Approximate values: calculated results with some random noise added.

Note that the approximate DFT-HSE06 segregation energy E_seg from the GaSb interior for InAs on GaSb(001) with Cu incorporated interstitially at the interface (1.33×10¹⁴ cm⁻²) is about -0.12 eV.
The segregation energy E_seg from the In0.25Ga0.75N interior for the Zn-on-Ga or Zn-on-In substitutional defect at the interface of In0.25Ga0.75N on (0001) GaN (2.85×10¹⁴ cm⁻²), according to approximate DFT-HSE06, is about 0.0 eV.
According to approximate DFT-HSE06, the ΔE_seg (bulk Ge → interface) for Li in an interfacial interstitial site of the Ge-on-Si(110) heterostructure (1.59×10¹⁴ cm⁻²) equals about 0.03 eV.
Question: For the Be-on-Al or Be-on-Ga substitutional defect at the interface of AlN on (0001) GaN (2.85×10¹⁴ cm⁻²), what is the segregation energy E_seg from the AlN interior in approximate DFT-r2SCAN? Answer: about -0.37 eV.
The predicted segregation energy E_seg from the GaAs interior for the Sb-on-As or Sb-on-P substitutional defect at the interface of In0.5Ga0.5P on (001) GaAs (0.78×10¹⁴ cm⁻²), using approximate DFT-r2SCAN, is 0.0 eV.
Property: segregation energy E_seg from the GaAs interior; system: the Ge-on-Al or Ge-on-Ga substitutional defect at the interface of Al0.25Ga0.75As on (001) GaAs (1.56×10¹⁴ cm⁻²); approximate DFT-HSE06 value: -0.04 eV.
Applied to C in place of N at the interface of In0.25Ga0.75N on GaN(0001) (2.85×10¹⁴ per cm²), approximate DFT-r2SCAN gives the segregation energy E_seg from the GaN interior as -0.20 eV.
Using approximate DFT-r2SCAN, we find that the segregation energy E_seg from the In0.5Al0.5P interior for Sb replacing P at the interface between In0.5Al0.5P and the In0.5Ga0.5P(001) substrate (0.78×10¹⁴ cm⁻²) is -0.24 eV.
Going by approximate DFT-r2SCAN, the segregation energy E_seg from the In0.25Ga0.75N interior for S replacing N at the interface between In0.25Ga0.75N and the GaN(0001) substrate (2.85×10¹⁴ cm⁻²) should be about -0.18 eV.
Property: segregation energy E_seg from the In0.5Al0.5As interior; system: In0.5Al0.5As on In0.5Ga0.5As(001) with F incorporated interstitially at the interface (1.44×10¹⁴ cm⁻²); approximate DFT-HSE06 value: -0.06 eV.
